CuSCN (R3m, No. 160), N self-interstitial
functional: ML-r2SCAN with HSE06 band edges
remark: further charges may be stable
(-1/0) thermodynamic transition level above the valence band edge: 1.01 eV

MgCdTeSe (R3m), C on Se's site
functional: ML-r2SCAN+rVV10 with HSE06 band edges
remark: further charges may be stable
(-1/0) thermodynamic transition level above the valence band edge: 0.39 eV

barium hafnium fluoride (Ba3HfF10) (Cmcm, No. 63), K replacing Ba
functional: ML-HSE06
remark: further charges may be stable
(-1/0) thermodynamic transition level above the valence band edge: 1.25 eV

ordered Ca3BiAs0.5P0.5 (P2_1/c, No. 14), C replacing P
functional: ML-HSE06
remark: further charges may be stable
(-1/0) thermodynamic transition level above the valence band edge: 0.65 eV

lithium molybdenum telluride (Li2Mo3Te4) (P-1, No. 2), Cr replacing Li
functional: ML-HSE06
remark: further charges may be stable
(-1/0) thermodynamic transition level above the valence band edge: 1.24 eV

Al4SiO8 (C2/m, No. 12), Si self-interstitial
functional: ML-r2SCAN with HSE06 band edges
remark: further charges may be stable
(-1/0) thermodynamic transition level above the valence band edge: 5.72 eV

La2O3 (P-3m1), Cl on O's site
functional: ML-HSE06
remark: further charges may be stable
(-1/0) thermodynamic transition level above the valence band edge: 5.05 eV

yttrium copper selenide (YCuSe2) (C2/m, No. 12), Cr replacing Y
functional: ML-DD-RSH-CAM
remark: further charges may be stable
(-1/0) thermodynamic transition level above the valence band edge: 0.71 eV